A dilute P solute in Zr [P63/mmc] was studied in ML-r2SCAN, where its enthalpy of solution from the pure element equals -1.48 eV.
A dilute Y dopant in Cu [I-43m] was studied in ML-r2SCAN, where its enthalpy of solution from the pure element equals 0.74 eV.
A dilute N solute in Nb [Im-3m] was studied in ML-r2SCAN, where its enthalpy of solution from the pure element equals -1.16 eV.
Within ML-r2SCAN+rVV10, a dilute Al dopant in Sb [C2/m] is found to have an enthalpy of solution from the pure element of 0.28 eV.